Predictions of a model fitted to DFT for possibly hypothetical materials

| formula | theory | remark | ΔEv (first layer relative to the second layer) [eV] |
|---|---|---|---|
| Al0.1875Ga0.8125Sb/In0.9375Al0.0625P0.625Sb0.375, pseudomorphic on Al0.5Ga0.5Sb(001) | ML-HSE06 + SOC | this method failed a lab check | 0.3 |
| Al0.5625Ga0.4375Sb/In0.75Al0.25As on GaAs(001) | ML-HSE06 + SOC | this method failed a lab check | 0.8 |
| GaSb/In0.25Ga0.75As0.3125Sb0.6875, pseudomorphic on GaSb(001) | ML-HSE06 + SOC | this method failed a lab check | 0.1 |
| In0.25Al0.625Ga0.125Sb/Zn0.8125Cd0.1875S0.75Te0.25 on GaAs(001) | ML-HSE06 + SOC | this method failed a lab check | 1.7 |
| InP/InAs0.75Sb0.25, pseudomorphic on AlSb(110) | ML-HSE06 + SOC | this method failed a lab check | -0.5 |
| MgSe0.125Te0.875/Zn0.5Mg0.5Te, pseudomorphic on InSb(110) | ML-HSE06 + SOC | this method failed a lab check | -0.5 |
| CdSe0.125Te0.875/MgTe, pseudomorphic on Hg0.25Zn0.75Te(001) | ML-HSE06 + SOC | this method failed a lab check | 0.7 |
| AlP/InAs0.25P0.75, pseudomorphic on In0.555Ga0.445As(001) | ML-HSE06 + SOC | this method failed a lab check | -0.3 |
| In0.25Ga0.75As0.3125Sb0.6875/In0.3125Ga0.6875As0.4375P0.5625, pseudomorphic on AlSb(001) | ML-HSE06 + SOC | this method failed a lab check | 0.3 |
| In0.25Ga0.75P/In0.4375Ga0.5625As0.3125Sb0.6875, pseudomorphic on In0.125Ga0.875P(110) | ML-HSE06 + SOC | this method failed a lab check | -1.6 |
| GaP0.6875Sb0.3125/In0.4375Ga0.5625P, pseudomorphic on GaP(001) | ML-HSE06 + SOC | this method failed a lab check | 0.8 |
| Ge/InP, pseudomorphic on Ge(001) | ML-HSE06 + SOC | this method failed a lab check | 0.8 |